{"formula": "non-crystalline As3Te7", "xc": "ML-r²SCAN+D3", "remark": "a learned potential made the glass", "E_form [eV atom⁻¹]": 0.1}
{"formula": "non-crystalline Ga26.7Al16.4O41.6N15.4", "xc": "ML-r2SCAN meta-GGA", "remark": "a learned potential made the glass", "E_form [eV atom⁻¹]": -2.1}
{"formula": "non-crystalline Se-Sb-Si-S (19 at.% Sb, 14 at.% Si and 7 at.% S, balance Se)", "xc": "ML-r²SCAN+D3", "remark": "a learned potential made the glass", "E_form [eV atom⁻¹]": -0.3}
{"formula": "amorphous Si80Al14Ta6 oxide", "xc": "ML-r2SCAN meta-GGA", "remark": "a learned potential made the glass", "E_form [eV atom⁻¹]": -2.9}
{"formula": "non-crystalline Te-Sb-As-S (9 at.% Sb, 9 at.% As and 4 at.% S, balance Te)", "xc": "ML-r²SCAN+D3", "remark": "a learned potential made the glass", "E_form [eV atom⁻¹]": 0.1}
{"formula": "non-crystalline Si33La2.2Ta2.2O37.5N25", "xc": "ML-r2SCAN meta-GGA", "remark": "a learned potential made the glass", "E_form [eV atom⁻¹]": -2.1}
{"formula": "non-crystalline Te-As-Al (21 at.% As and 8 at.% Al, balance Te)", "xc": "ML-r²SCAN+D3", "remark": "a learned potential made the glass", "E_form [eV atom⁻¹]": 0.0}
{"formula": "non-crystalline Si26.8La8.9O59.2N5.1", "xc": "ML-r2SCAN meta-GGA", "remark": "a learned potential made the glass", "E_form [eV atom⁻¹]": -2.9}
{"formula": "non-crystalline S-Si-Ge (30 at.% Si and 24 at.% Ge, balance S)", "xc": "ML-r²SCAN+D3", "remark": "a learned potential made the glass", "E_form [eV atom⁻¹]": -0.3}
{"formula": "non-crystalline Se-S-Si-Ga (27 at.% S, 26 at.% Si and 10 at.% Ga, balance Se)", "xc": "ML-r²SCAN+D3", "remark": "a learned potential made the glass", "E_form [eV atom⁻¹]": -0.5}
{"formula": "amorphous Si11Te8Se60S21", "xc": "ML-r²SCAN+D3", "remark": "a learned potential made the glass", "E_form [eV atom⁻¹]": -0.1}
{"formula": "amorphous Sb86Sr14 oxynitride with 5% N", "xc": "ML-r2SCAN meta-GGA", "remark": "a learned potential made the glass", "E_form [eV atom⁻¹]": -1.8}